Predictions of a model fitted to DFT for real and hypothetical materials (not first-principles results).

compound & functional & remark & result \\
\hline
YGa contact on GaN(0001) & ML-r²SCAN with HSE06 band edges & this method failed a lab check & electron barrier 0.80 eV \\
amorphous P76B17Zr7 & ML-r2SCAN meta-GGA & a learned potential made the glass; the modulus is about 15% above a fully relaxed glass's & Young's modulus 71 GPa \\